Values estimated by a neural network for known or invented materials (not calculations)

## amorphous Ge91Ag9 oxide
an ML model of a learned potential results
density: 3.36 g/cm³

## a-(SiO₂)₀.₈₈₃(Y₂O₃)₀.₀₆₁(Al₂O₃)₀.₀₅₆
an ML model of a learned potential results
density: 2.51 g/cm³

## a-Ge₁₄As₂₁S₆₅ (at.%)
an ML model of a learned potential results
density: 2.67 g/cm³

## a-Si₀.₈₅Mg₀.₁₅O₁.₅₈₆N₀.₁₇₆
an ML model of a learned potential results
density: 2.39 g/cm³

## a-(TiO₂)₀.₅₈₆(Y₂O₃)₀.₁₄₉(SiO₂)₀.₂₆₄
an ML model of a learned potential results
density: 4.13 g/cm³

## a-Ge₁₀Si₂₂As₁₅Te₃₇S₁₆ (at.%)
an ML model of a learned potential results
density: 3.96 g/cm³

## a-(La₂O₃)₀.₆₁₃(SiO₂)₀.₃₈₇
an ML model of a learned potential results
density: 5.48 g/cm³

## a-(Sc₂O₃)₀.₄₅₆(Ta₂O₅)₀.₃₆₉(La₂O₃)₀.₁₁₇(SiO₂)₀.₀₅₈
an ML model of a learned potential results
density: 5.81 g/cm³

## a-Ga₁₇Ge₂₀Te₁₈S₄₅ (at.%)
an ML model of a learned potential results
density: 3.87 g/cm³

## a-Ge₁₃As₃₉Sb₁₆Te₁₇Se₁₅ (at.%)
an ML model of a learned potential results
density: 5.12 g/cm³

## a-As₁₂Sb₁₁Se₇₇ (at.%)
an ML model of a learned potential results
density: 4.51 g/cm³

## a-(SiO₂)₀.₆₂₅(Al₂O₃)₀.₂₅(MgO)₀.₁₂₅
an ML model of a learned potential results
density: 2.49 g/cm³

## amorphous Al41Y36Si20Ti3 oxide
an ML model of a learned potential results
density: 3.71 g/cm³

## a-(La₂O₃)₀.₃₂₁(SiO₂)₀.₅₇₁(Ta₂O₅)₀.₁₀₇
an ML model of a learned potential results
density: 5.19 g/cm³

## a-Ge₅As₂₀Se₇₅ (at.%)
an ML model of a learned potential results
density: 4.14 g/cm³

## a-Si₀.₉₁Y₀.₀₉O₁.₁₉N₀.₅₁
an ML model of a learned potential results
density: 2.78 g/cm³